Machine-learning estimates, not calculations

* TmAu(110) [Pm-3m]/LaLuO3(001) [Pnma] interface: estimated r2SCAN+rVV10 (remark: this method failed a lab check: work of separation) work of separation W_sep 1.96 J/m2
* Pb(001)/Ti2N(101): estimated r2SCAN+rVV10 (remark: this method has passed no lab check, and failed one on pairs that react) work of separation W_sep 1.83 J/m2
* TiH2(112) [I4/mmm]/NbN(100) [Fm-3m] interface: estimated r2SCAN+rVV10 work of separation W_sep 2.62 J/m2
* V3B4(001) [Immm]/TaP(101) [I4_1md] interface: estimated r2SCAN+rVV10 work of separation W_sep 4.19 J/m2
* Pca21 HfO2(100) on P-3m1 Li2CeP2(0001): estimated r2SCAN+rVV10 work of separation W_sep 0.65 J/m2
* P4/mmm FePd(101) on Fm-3m PbS(100): estimated r2SCAN+rVV10 (remark: this method failed a lab check: work of separation) work of separation W_sep 1.53 J/m2
* TaIr3(100) [Pm-3m]/PtF4(010) [Fdd2] interface: estimated r2SCAN+rVV10 (remark: this method failed a lab check: work of separation) work of separation W_sep 4.22 J/m2
* Pmn21 WTe2(001) on Cmcm Ca3VN3(001): estimated r2SCAN+rVV10 (remark: this method failed a lab check: work of separation) work of separation W_sep 0.87 J/m2
* Cu2SiSe3(010) [Cc]/InSb(110) [F-43m] interface: estimated r2SCAN+rVV10 work of separation W_sep 0.57 J/m2
* Sc(0001)/YTaO4(010): estimated r2SCAN+rVV10 (remark: this method failed a lab check: a work of adhesion's change between two substrates) work of separation W_sep 1.7 J/m2
* Fm-3m YH2(110) on Fm-3m CsF(110): estimated r2SCAN+rVV10 (remark: this method failed a lab check: work of separation) work of separation W_sep 1 J/m2
* Na(100) [Im-3m]/WSe2(0001) [P6_3/mmc] interface: estimated r2SCAN+rVV10 (remark: this method failed a lab check: work of separation) work of separation W_sep 0.55 J/m2
* LaRh(010) [Cmcm]/RuAs2(010) [Pnnm] interface: estimated r2SCAN+rVV10 (remark: this method failed a lab check: work of separation) work of separation W_sep 2.09 J/m2
* CuSe2(010) [Pnnm]/BaMoO3(100) [Pm-3m] interface: estimated r2SCAN+rVV10 work of separation W_sep 1.15 J/m2
* Pd(100) [Fm-3m]/HgCdTe2(100) [P-4m2] [zincblende (110)] interface: estimated r2SCAN+rVV10 (remark: this method failed a lab check: work of separation) work of separation W_sep 2 J/m2
* SrPd2(100) [Fd-3m]/Be(0001) [P6_3/mmc] interface: estimated r2SCAN+rVV10 work of separation W_sep 2.88 J/m2